Surrogate-model predictions

zinc-blende CdTe, S_Te–V_Te pair with charge 0 / ML-predicted r2SCAN / energy barrier for diffusion (excluding formation): 1.61 eV
ZnSe [F-43m], titanium migration by the interstitial mechanism, zinc-blende, charge +2 / ML-estimated r2SCAN / diffusion barrier: 1.24 eV
HfSiO4, interstitially diffusing Re [0], zircon-type / ML-r2SCAN / rate-limiting migration barrier: 1.01 eV
cuprite Cu2O, Mn_i [+1] / estimated r2SCAN / diffusion barrier: 0.58 eV
SiC, In in interstitial configuration [+3], 4H / ML-predicted HSE06 / activation energy for migration: 2.28 eV
YF3 [Pnma], Cr on interstitial sites in the +1 charge state, orthorhombic / ML-estimated r2SCAN / energy barrier for diffusion (excluding formation): 1.32 eV
monoclinic ZrO2, interstitial Cd atoms in charge state 0 / surrogate r2SCAN / rate-limiting migration barrier: 2.13 eV
fcc Ag, Cu_Ag bound to a nearest-neighbour Ag vacancy / ML-r2SCAN / migration enthalpy: 0.63 eV
rutile SnO2 [P4_2/mnm, no. 136], interstitial vanadium diffusion, q=+5 / ML-predicted r²SCAN / migration barrier: 0.69 eV
CaF2 [Fm-3m], N interstitial [-3], fluorite-type / ML-predicted HSE06 / migration energy: 1.62 eV
zircon, ZrSiO4, interstitial Be with charge +2 / ML-r2SCAN / rate-limiting migration barrier: 0.41 eV
tetragonal SrTiO3, +1 state of Cl_O bound to a nearest-neighbour O vacancy / estimated r2SCAN / migration energy: 2.2 eV
Ta [Im-3m], vacancy-assisted S on Ta sites (with V_Ta), bcc / estimated r2SCAN / migration barrier: 1.11 eV
ZrN [Fm-3m], Re migration by the vacancy mechanism, rock-salt, on N's site, paired with a vacancy of N / ML-predicted r2SCAN / long-range migration barrier: 3.95 eV
Al2O3 [R-3c], mobile interstitial Ni, q = +1, corundum / ML-predicted HSE06 / rate-limiting migration barrier: 2.02 eV
TiO2, F_i^+1, anatase / ML-r2SCAN / migration barrier: 1.55 eV
Ga2O3, interstitial N atoms carrying total charge -3, β-phase / surrogate r2SCAN / diffusion barrier: 1.85 eV
GaAs, -5 state of Li(Ga) diffusing via V(Ga), zinc-blende / ML-estimated HSE06 / diffusion barrier: 1.85 eV
WC-type TaN, P substituting Ta and migrating via a Ta vacancy / ML-r2SCAN / migration barrier: 3.71 eV
ZnS [F-43m], vacancy-mediated germanium diffusion, zinc-blende, on Zn's site, paired with a vacancy of Zn, charge 0 / ML-r2SCAN / kinetic barrier to long-range diffusion: 1.84 eV
TaC, Sb_Ta-V_Ta pair, rock-salt / ML-estimated r2SCAN / hopping barrier for long-range diffusion: 4.63 eV
fcc Ir, vacancy-mediated Nb_Ir (V_Ir partner) / surrogate r2SCAN / hopping barrier for long-range diffusion: 2.46 eV
HfO2 [Pca21], Ru migration by the interstitial mechanism, polar orthorhombic, charge +2 / ML-predicted r2SCAN / long-range migration barrier: 3.11 eV
Sc2O3, +3 state of Br(O) diffusing via V(O), bixbyite / ML-r2SCAN / migration barrier: 1.94 eV